# Learned estimates of DFT results for materials that may not exist (not calculations)

With ML-r2SCAN+rVV10, we obtain for CsCuO (110) grown on Cu2O (110) (remark: this method failed a lab check) a W_sep of 1.03 J/m^2.